Estimated by a model fitted to DFT

estimated r2SCAN+rVV10 predicts that Gd3BiO3(20-1) [C2/m] covered by Au(100) [Fm-3m] (remark: this method failed a lab check: work of separation) has a work of interfacial separation of 2.2 J/m^2.